Estimated by a model fitted to DFT

[surrogate HSE06] wurtzite GaN in P63mc, nearest-neighbor pair of a Ti_Ga substitution and C replacing a Ga atom: pair binding energy at total charge 0 = 0.64 eV
[ML-predicted HSE06] monoclinic HfO2 in P21/c, nearest-neighbour configuration of one O atom in place of a host Hf atom and interstitial O: binding energy with the Fermi level at mid-gap = 1.71 eV
[estimated HSE06] alpha-Al2O3 in R-3c, complex of Ba at an Al site and a Sn atom occupying an Al site: binding energy of the +1 complex = 0.39 eV
[estimated HSE06] h-BN in P63/mmc, Cl_i defect directly beside Mg occupying one B site: energy released by the reaction Mg_B(0) + Cl_i(+1) → Mg_B–Cl_i(+1) = 1.76 eV
[estimated HSE06] zinc-blende GaAs, extra, interstitial manganese atom beside beryllium substituting for gallium: pair binding energy (Be_Ga(-1) + Mn_i(0) → Be_Ga–Mn_i(-1)) = 0.22 eV
[surrogate HSE06] 4H-SiC, vacancy of C next to interstitial F: pair binding energy at total charge +2 = 3.11 eV
[estimated HSE06] β-Ga2O3, aluminum replacing a gallium atom next to a Mo_Ga substitution: energy released by the reaction Al_Ga(0) + Mo_Ga(0) → Al_Ga–Mo_Ga(0) = -0.01 eV
[ML-predicted HSE06] HfZrO4 in Pc, substitutional yttrium on the zirconium sublattice beside cadmium in place of one zirconium atom, an ordered alloy: binding energy for Cd_Zr(-2) + Y_Zr(-1) → Cd_Zr–Y_Zr(-3) = -0.25 eV